Estimates for ideal, clean interfaces

| crystal | theory | remark | result |
|---|---|---|---|
| TiN(001) on an orthorhombic perovskite-type SrHfO3(001) substrate | surrogate r2SCAN+rVV10 | this method failed a lab check: a work of adhesion's change between two substrates | interfacial cleavage energy 1.17 J/m2 |
| GaPO4(10-12)/ErAuSn(110) interface | surrogate r2SCAN+rVV10 | - | work of separation (WoS) 2.15 J/m2 |
| P6/mmm NdGa2(10-11) on P63/mmc PtSn(10-10) | surrogate r2SCAN+rVV10 | - | work of separation (WoS) 1.99 J/m2 |
| Sc(0001) on a V-terminated A15-type V3Si(001) substrate | surrogate r2SCAN+rVV10 | this method has passed no lab check, and failed one on pairs that react | interfacial cleavage energy 3.48 J/m2 |
| Cr5B3(112)/VB2(10-12) interface | surrogate r2SCAN+rVV10 | - | work of separation (WoS) 5.23 J/m2 |
| Pb(001) on a Sr-terminated orthorhombic perovskite-type SrZrO3(010) substrate | surrogate r2SCAN+rVV10 | this method failed a lab check: a work of adhesion's change between two substrates | interfacial cleavage energy 0.62 J/m2 |
| I4/mmm MoSi2(001) on Pm-3m ZrRh3(100) | surrogate r2SCAN+rVV10 | - | work of separation (WoS) 5.4 J/m2 |
| Pt(110)/CuInSe2(110) interface | surrogate r2SCAN+rVV10 | this method failed a lab check: work of separation | work of separation (WoS) 2.39 J/m2 |